ML estimates for materials that may not exist (not simulated directly):

Calculations on Li3Al2SbO6 in P-1 with ML-hybrid DFT (HSE06) (remark: without LO-TO splitting) yield a highest-frequency Γ mode without LO–TO splitting of 849 cm-1. Calculations on PbAs2O6 in P213 with ML-r2SCANh (remark: without LO-TO splitting) yield a highest-frequency Γ mode without LO–TO splitting of 932 cm-1. With ML-DFT (r2SCAN), we obtain for Y8ZnAs3Te4 in R-3m (remark: without LO-TO splitting) a highest-frequency Γ mode without LO–TO splitting of 217 cm-1. Calculations on Cr2ScWO6 in P21/c with ML-r2SCAN+U (remark: without LO-TO splitting) yield a highest-frequency Γ mode without LO–TO splitting of 731 cm-1. Calculations on BaSi2O5 in C2/c with ML-hybrid DFT (HSE06) (remark: without LO-TO splitting) yield a highest-frequency Γ mode without LO–TO splitting of 1178 cm-1. Calculations on TmPdBi in F-43m with ML-DFT (r2SCAN) (remark: without LO-TO splitting) yield a highest-frequency Γ mode without LO–TO splitting of 139 cm-1. Calculations on NdOI in P-1 with ML-DFT (r2SCAN) (remark: without LO-TO splitting) yield a highest-frequency Γ mode without LO–TO splitting of 512 cm-1. Calculations on Ca9Mn6VAs18S5 in Cm with ML-r2SCAN+rVV10 (remark: without LO-TO splitting) yield a highest-frequency Γ mode without LO–TO splitting of 360 cm-1. With ML-DFT (r2SCAN), we obtain for Y4Cu3Sn9Pt in P-4m2 (remark: without LO-TO splitting) a highest-frequency Γ mode without LO–TO splitting of 214 cm-1. Calculations on Pb2YSbO6 in C2/m with ML-DFT (r2SCAN) (remark: without LO-TO splitting) yield a highest-frequency Γ mode without LO–TO splitting of 722 cm-1. With ML-PBE0, we obtain for BaSr7Sc4Nb4O24 in P-4 (remark: without LO-TO splitting) a highest-frequency Γ mode without LO–TO splitting of 848 cm-1. Calculations on Lu3BiS6 in Ia-3 with ML-r2SCANh (remark: without LO-TO splitting) yield a highest-frequency Γ mode without LO–TO splitting of 325 cm-1. Calculations on Na3LiBe2F8 in P21/c with ML-DFT (r2SCAN) (remark: without LO-TO splitting) yield a highest-frequency Γ mode without LO–TO splitting of 935 cm-1. Calculations on Y4Zn4Ga2PdSe14 in P3 with ML-DFT (r2SCAN) (remark: without LO-TO splitting) yield a highest-frequency Γ mode without LO–TO splitting of 281 cm-1. With ML-r2SCAN+rVV10, we obtain for Ge8H10CoN4O6Se2 in P-1 (remark: without LO-TO splitting) a highest-frequency Γ mode without LO–TO splitting of 3775 cm-1. With ML-DFT (r2SCAN), we obtain for Sr3ZnON2 in P4/mmm (remark: without LO-TO splitting) a highest-frequency Γ mode without LO–TO splitting of 685 cm-1. With ML-r2SCAN+rVV10, we obtain for CaCdCl4 in C2 (remark: without LO-TO splitting) a highest-frequency Γ mode without LO–TO splitting of 275 cm-1. With ML-DFT (r2SCAN), we obtain for K4Y3SeO4F11 in C2/c (remark: without LO-TO splitting) a highest-frequency Γ mode without LO–TO splitting of 873 cm-1. Calculations on Zn2GaS2N in Cmc21 with ML-r2SCANh (remark: without LO-TO splitting) yield a highest-frequency Γ mode without LO–TO splitting of 589 cm-1. Calculations on Ag2In2SiS6 in Cc with ML-DFT (r2SCAN) (remark: without LO-TO splitting) yield a highest-frequency Γ mode without LO–TO splitting of 548 cm-1. Calculations on Zn3CrN4 in P-43m with ML-DFT (r2SCAN) (remark: without LO-TO splitting) yield a highest-frequency Γ mode without LO–TO splitting of 812 cm-1. With ML-DFT (r2SCAN), we obtain for Hg2O(NO3) in P21/c (remark: without LO-TO splitting) a highest-frequency Γ mode without LO–TO splitting of 1484 cm-1. Calculations on LaCoRe4Hg10O24 in P2/c with ML-DFT (r2SCAN) (remark: without LO-TO splitting) yield a highest-frequency Γ mode without LO–TO splitting of 922 cm-1. Calculations on DyCr(BO3)2 in R-3 with ML-r2SCAN+U (remark: without LO-TO splitting) yield a highest-frequency Γ mode without LO–TO splitting of 1262 cm-1.